Machine-learning estimates for real and hypothetical materials (not first-principles results).

formula	symmetry	system	theory	remark	result
Sc₃CoC₄ deposited on SiGe(100)	-	-	ML-r²SCAN with HSE06 band edges	this method failed a lab check	electron barrier 0.42 eV
AlₓGa₁₋ₓSb (x = 0.0625)/In₀.₉₃₇₅Al₀.₀₆₂₅As₀.₅Sb₀.₅ heterostructure, coherently strained to (001)-oriented InAs	-	-	ML-HSE06 with spin–orbit coupling	this method failed a lab check	electron barrier from the first layer into the second -0.58 eV
GaTa on amorphous Al2O3	-	-	ML-r2SCAN	a learned potential made the glass; this method failed a lab check	effective work function 4.14 eV
amorphous Dy0.7La0.3O1.5 on GaN	-	-	ML-r²SCAN with hybrid band edges	a learned potential made the glass; this method failed a lab check; 4f levels left out	electron barrier 1.45 eV
Hg₃BeS₄	P4₂/mcm	-	ML-r²SCAN+rVV10	-	shear modulus 20.3 GPa
RbZnB₇C₄N₁₀	I4₁/a	-	ML-r2SCAN	-	mean lattice thermal conductivity with one isotope of each element at 300 K by the Boltzmann equation in r2SCAN 2.39 W/(m K)
Tm2Si2O7	C2/m	-	ML-r2SCAN	-	static dielectric constant 8.7
MgZr₂O₅	Cmcm	-	ML-HSE06	-	shear modulus 63 GPa
orthorhombic SrZnO₂(001)/trigonal La₂O₂Se(011̄1)	-	-	ML-r²SCAN+rVV10 with HSE06 band edges	-	valence offset (film less substrate) -1.34 eV
NaSbSe₂	C2/m	-	ML-r²SCAN and r²SCAN+rVV10	-	electronic permittivity 11.6
Hf₂CoB₂	Immm	-	ML-r2SCAN	-	plasma frequency 3.66 eV
YbY₂HfSe₆	R3	(112̄0) slab, from the bulk band edges	ML-r2SCAN	-	ionization potential 4.32 eV
CdS₁₋ₓTeₓ (x = 0.375)/InAs₁₋ₓPₓ (x = 0.625) heterostructure, coherently strained to (001)-oriented GaAs	-	-	ML-HSE06 with spin–orbit coupling	this method failed a lab check	electron barrier from the first layer into the second 0.04 eV
Ge with a RuO₂ overlayer	-	-	ML-r²SCAN with hybrid band edges	a learned potential made the glass; this method failed a lab check	electron barrier 0.82 eV
Ni₇Te₂	P2₁/c	-	ML-PBEsol	-	predicted band gap 0.00 eV
ErPPd₄Ru₆	P4₂/mnm	-	ML-r2SCAN	-	shear modulus 81 GPa
amorphous Al₂O₃-ZrO₂-HfO₂-Y₂O₃ (molar ratio 40.7:41.4:15.7:2.1)	-	-	ML-r2SCAN	a learned potential made the glass	static dielectric constant 14.5
Ba₇CdSn₁₂O₃₂	Cm	(010) slab	ML-r2SCAN	-	surface energy 1.09 J/m²
C₂₄H₂₄I₆N₁₂O₂	P1̄	-	ML-r²SCAN+rVV10	-	bulk modulus 12.8 GPa
amorphous Co59Fe17Ta8Cu16	-	-	ML-r2SCAN	a learned potential made the glass; the modulus is about 15% above a fully relaxed glass's	Young's modulus 150 GPa
K₆H₂Cl₃F	C2/m	-	ML-r²SCAN+rVV10	-	hole mass 13.1 m_e
Sc₈Si₄AsN₃	Cm	-	ML-r²SCAN, quasi-harmonic to first order	-	mean linear thermal expansion at 300 K by r2SCAN 9.3 10⁻⁶/K
Sc5CuS4O4	P21	-	ML-r²SCANh	without LO-TO splitting	highest zone-center phonon frequency 600 cm⁻¹
amorphous Mg₆₃H₂₆Al₁₁ (mass density 2.826 g cm⁻³)	-	-	ML-r²SCAN+rVV10	a learned potential made the glass	Young's modulus 104 GPa
K₃Gd(BH₄)₆	P2₁/c	-	ML-HSE06	-	electronic permittivity 2.41
Nb₉Si₁₄W₉	Pm3̄m	-	ML-r2SCAN	-	shear modulus 122 GPa
β-AlGaO₃/β-(AlₓGa₁₋ₓ)₂O₃ (x = 0.75) heterostructure, coherently strained to (010)-oriented β-Al₁.₅In₀.₂₅Ga₀.₂₅O₃	-	-	an ML model of a dielectric-dependent hybrid with spin–orbit coupling	this method failed a lab check	hole barrier from the first layer into the second 0.14 eV
ZnVO₃	P1̄	-	ML-r2SCAN	-	bulk modulus 155 GPa
Ta₅Ga₃	I4/mcm	paired Ga-on-Ta and Ta-on-Ga antisites, charge: 0	ML-r2SCAN	-	energy to exchange two nearby atoms 2.46 eV
BiCuSnN₃	P2₁/m	-	ML-r²SCAN+rVV10	-	plasma frequency 2.25 eV
amorphous La57Nb24Mn19 oxide	-	-	ML-r²SCAN+rVV10	a learned potential made the glass	Young's modulus 76 GPa
Y₁₀In₅Ga₉Si₆Ir₄	Cmmm	-	ML-PBEsol with spin–orbit coupling	-	resistivity at 300 K 79 μΩ cm